Surrogate-model predictions for materials that may not exist (not simulated directly)

Er₂MgGeC (P4/mmm, #123) by ML-DFT-r2SCAN → imaginary part of the dielectric constant due to interband transitions at 1.25 eV 14.8
Tb₄IrAl (F4̄3m, #216) by ML-DFT-r2SCAN → imaginary part of the dielectric constant due to interband transitions at 1.25 eV 30.2
V₃Ru₄Si (R3̄m, #166) by ML-DFT-r2SCAN → imaginary part of the dielectric constant due to interband transitions at 1.25 eV 31.8
ScAu₂Ge₂ (Cmcm, #63) by ML-DFT-r2SCAN → imaginary part of the dielectric constant due to interband transitions at 1.25 eV 37.5
WRu2Pt4 (C2/m) by ML-DFT-r2SCAN → imaginary part of the dielectric constant due to interband transitions at 1.25 eV 65
SrTa₆Ag₂ (P4/mmm, #123) by ML-DFT-r2SCAN → imaginary part of the dielectric constant due to interband transitions at 1.25 eV 30.5
La₅Ru₂Nb (I4/mcm, #140) by ML-DFT-r2SCAN → imaginary part of the dielectric constant due to interband transitions at 1.25 eV 41.2
Cr3C2 (Pnma) by ML-DFT-r2SCAN → imaginary part of the dielectric constant due to interband transitions at 1.25 eV 36.6